README: all listed values are machine-learned estimates of what the stated method would give and should not be cited as calculations or measurements. Some random noise has been added.

[ML-r2SCAN] The solute segregation energy (energy with the dopant at its preferred interface site less that with it in the semiconductor) for Na at an interstitial site at an interface site in the WB (relaxed from COD 9008954)/Si(110) stack (remark: an idealized interface) is -2.20 eV.
For amorphous Ta0.7Ga0.3O2.2 on Si(001) with the Sc_i defect at the interface (remark: an idealized interface; a learned potential made the glass), we find the ML-r2SCAN interface segregation energy (referenced to the dopant inside the semiconductor, negative if the best interface site attracts it) to be about -3.85 eV.
Turning to Al at an interstitial site sitting between the Pt5Ga3 film and the Si(001) surface (remark: an idealized interface), the ML-r2SCAN bulk-to-interface transfer energy (dopant energy at the best interface site minus that in the semiconductor) amounts to -2.70 eV.
Next is an interface between Mg and Si(001) containing one Zr atom in an interstitial position (remark: an idealized interface), where ML-r2SCAN puts the segregation energy at -2.00 eV.
The ML-r2SCAN interfacial dopant segregation energy for the TiC (rock salt)/Si(111) heterointerface hosting C at an interstitial site (remark: an idealized interface) is -3.67 eV.
The dopant segregation energy (best interface site relative to the semiconductor interior, negative if the interface is preferred) obtained with ML-r2SCAN for the Co_i defect at the boundary between Si(111) and a film of Lu3Si5 (remark: an idealized interface) is -1.6 eV.
For amorphous Ga2O3 on Si(001) with the Cu interstitial at the interface (remark: an idealized interface; a learned potential made the glass), we find the ML-r2SCAN segregation energy (energy change on moving the dopant from inside the semiconductor to its most stable interface site) to be -0.4 eV.
For the segregation energy (best interface site versus semiconductor bulk, negative values favour pile-up) of an interstitial Cr atom at the interface between Mo3Ge and Ge(110) (remark: an idealized interface), ML-r2SCAN yields -2.86 eV.
Evaluating the dopant segregation energy (positive if the dopant prefers the semiconductor interior to every interface site) for Se at a site normally held by Ge at an interface site in the TaPd2 (relaxed from COD 1523675)/Ge(110) stack (remark: an idealized interface) with ML-r2SCAN gives about -2.0 eV.
Next is an extra Cr atom between lattice sites at the plane of contact between Rh2Si and Si(111) (remark: an idealized interface), where ML-r2SCAN puts the interface segregation energy (referenced to the dopant inside the semiconductor, negative if the best interface site attracts it) at about -2.0 eV.
If ML-r2SCAN is used for Cl at an interstitial site at the boundary between Si(111) and a film of Nb3Ge (A15) (remark: an idealized interface), the resulting interfacial segregation energy (energy at the preferred interface site, taking the semiconductor interior as zero) is -2.5 eV.
